Values estimated by a neural network for materials that may not exist (not first-principles results).

| Crystal | Space group | Functional | Enthalpy of formation [eV/atom] |
|---|---|---|---|
| Ag5As2Mg5O20P3 | Ima2, no. 46 | ML-r2SCAN | -2.0 |
| GeMgY | Imm2, no. 44 | ML-r2SCAN | -0.7 |
| Br4Cl2CuNaRb2 | C2/c, no. 15 | ML-r²SCAN+rVV10 | -1.4 |
| AuBi4Pt | P2_1/c, no. 14 | ML-r²SCAN+rVV10 | -0.1 |
| B8Be3Co20Sc2Sn | P4/mbm, no. 127 | ML-r2SCAN | -0.3 |
| IrPd20Si3Zr24 | P2_13, no. 198 | ML-r2SCAN | -0.7 |
| In3Mg | I4_1/a, no. 88 | ML-PBEsol | -0.1 |
| Ba7Nb32O88Zn | P312, no. 149 | ML-r2SCAN | -3.0 |
| Mo2P3Te2W2 | R3m, no. 160 | ML-r2SCAN | -0.4 |
| O19Sc10Si2 | Cmc2_1, no. 36 | ML-HSE06 | -3.6 |
| C15H16N2O3 | P-1, no. 2 | ML-r²SCAN+rVV10 | -0.2 |
| As8LiNb4O32Rb3 | P-1, no. 2 | ML-HSE06 | -1.8 |
| K3MgCo2F9 | P4/mmm | ML-r²SCAN+U | -3.0 |
| AgGa5Ni | P4/mmm, no. 123 | ML-r2SCAN | 0.0 |
| Ca3K3Zn | Imm2, no. 44 | ML-r2SCAN | 0.0 |
| H6IrLiRb2 | P-3m1, no. 164 | ML-r2SCAN | -0.5 |
| Au4BaBi4Ca3 | P-3m1, no. 164 | ML-r²SCAN+rVV10 | -0.8 |
| CaMnO6SrTi | P4mm, no. 99 | ML-r²SCAN+U | -3.0 |
| AgLa2Pd3Si4 | P-4m2, no. 115 | ML-r2SCAN | -0.8 |
| Al5Fe2Hf4 | P2/m, no. 10 | ML-r2SCAN | -0.3 |
| Li2O9Sc3 | Pnma, no. 62 | ML-r²SCAN+U | -2.4 |
| Cu3Pd7 | C2/m, no. 12 | ML-r2SCAN | -0.1 |
| Cd2Cs2SSe2 | I4/mmm, no. 139 | ML-HSE06 | -1.0 |
| BiCsO5Te | Cm, no. 8 | ML-r2SCAN | -1.3 |